ML-r2SCAN predicts that amorphous Zr78N22 (remark: a learned potential made the glass) has a material density of 6.44 g cm⁻³.

ML-r²SCAN+rVV10 gives glassy Sn7Ge15Se78 (remark: a learned potential made the glass) a material density of 4.35 g cm⁻³.

ML-r2SCAN predicts that a-Fe77Ti9B14 (remark: a learned potential made the glass) has a material density of 7.12 g cm⁻³.

ML-r²SCAN+rVV10 predicts that amorphous B78Ni14Bi8 oxide (remark: a learned potential made the glass) has a material density of 3.02 g cm⁻³.

ML-r2SCAN gives a-Mg61Cu19Fe14Ni6 (remark: a learned potential made the glass) a material density of 3.59 g cm⁻³.

ML-r²SCAN+rVV10 predicts that amorphous Bi5Al52In43 (remark: a learned potential made the glass) has a material density of 5.42 g cm⁻³.

ML-r²SCAN+rVV10 gives glassy Al0.38La0.34Hf0.28O0.769N0.58 (remark: a learned potential made the glass) a material density of 6.33 g cm⁻³.

ML-r²SCAN+rVV10 predicts that amorphous Ge40As16Te44 (remark: a learned potential made the glass) has a material density of 5.35 g cm⁻³.

ML-r²SCAN+rVV10 gives glassy (In2O3)0.818(HfO2)0.182 (remark: a learned potential made the glass) a material density of 7.19 g cm⁻³.

ML-r²SCAN+rVV10 gives amorphous Hf72Sr28 oxynitride with 55% N (remark: a learned potential made the glass) a material density of 8.19 g cm⁻³.

ML-r²SCAN+rVV10 predicts that glassy (SiO2)0.734(Al2O3)0.13(CaO)0.136 (remark: a learned potential made the glass) has a material density of 2.48 g cm⁻³.

ML-r²SCAN+rVV10 gives glassy In15Ge31Sb16Te38 (remark: a learned potential made the glass) a material density of 5.81 g cm⁻³.

ML-r²SCAN+rVV10 predicts that amorphous Pb38Ti27Hf24Sr11 oxide (remark: a learned potential made the glass) has a material density of 7.23 g cm⁻³.

ML-r²SCAN+rVV10 predicts that glassy In4Te96 (remark: a learned potential made the glass) has a material density of 5.79 g cm⁻³.

ML-r²SCAN+rVV10 predicts that glassy (TiO2)0.484(BaO)0.463(Nb2O5)0.053 (remark: a learned potential made the glass) has a material density of 4.68 g cm⁻³.

ML-r²SCAN+rVV10 predicts that amorphous Y37Ge28Zr22Al13 oxide (remark: a learned potential made the glass) has a material density of 4.86 g cm⁻³.

ML-r²SCAN+rVV10 predicts that amorphous Nb68Sb16Te16 oxide (remark: a learned potential made the glass) has a material density of 4.64 g cm⁻³.

ML-r²SCAN+rVV10 predicts that glassy (Ta2O5)0.46(TeO2)0.54 (remark: a learned potential made the glass) has a material density of 6.74 g cm⁻³.

ML-r²SCAN+rVV10 predicts that glassy (HfO2)0.788(Lu2O3)0.152(La2O3)0.061 (remark: a learned potential made the glass) has a material density of 9.05 g cm⁻³.

ML-r²SCAN+rVV10 predicts that glassy (SiO2)0.788(In2O3)0.188(P2O5)0.024 (remark: a learned potential made the glass) has a material density of 3.53 g cm⁻³.

ML-r2SCAN gives a-Fe62La32Si6 (remark: a learned potential made the glass) a material density of 6.66 g cm⁻³.

ML-r²SCAN+rVV10 gives glassy Ag6Se77S17 (remark: a learned potential made the glass) a material density of 4.24 g cm⁻³.

ML-r²SCAN+rVV10 gives glassy (Bi2O3)0.493(PbO)0.388(ZrO2)0.119 (remark: a learned potential made the glass) a material density of 8.00 g cm⁻³.

ML-r²SCAN+rVV10 gives non-crystalline Y$_{32.1}$In$_{4.5}$Ga$_{2.4}$K$_{1.6}$O$_{59.3}$ (remark: a learned potential made the glass) a material density of 5.22 g cm⁻³.

ML-r²SCAN+rVV10 gives amorphous Al65W25Ta10 oxide (remark: a learned potential made the glass) a material density of 4.89 g cm⁻³.

ML-r²SCAN+rVV10 predicts that amorphous B69Mo31 oxide (remark: a learned potential made the glass) has a material density of 3.09 g cm⁻³.

ML-r²SCAN+rVV10 gives glassy (P2O5)0.587(SiO2)0.413 (remark: a learned potential made the glass) a material density of 2.48 g cm⁻³.

ML-r²SCAN+rVV10 predicts that glassy (ZnO)0.65(TiO2)0.21(TeO2)0.14 (remark: a learned potential made the glass) has a material density of 5.25 g cm⁻³.

ML-r²SCAN+rVV10 gives amorphous Si15Ge7S55Te23 (remark: a learned potential made the glass) a material density of 3.10 g cm⁻³.

ML-r²SCAN+rVV10 gives glassy (SnO2)0.88(ZnO)0.06(WO3)0.06 (remark: a learned potential made the glass) a material density of 6.55 g cm⁻³.

ML-r²SCAN+rVV10 predicts that amorphous Si55Al41B4 oxynitride with 70% N (remark: a learned potential made the glass) has a material density of 2.99 g cm⁻³.

ML-r²SCAN+rVV10 predicts that amorphous Sn52W35In13 oxide (remark: a learned potential made the glass) has a material density of 6.47 g cm⁻³.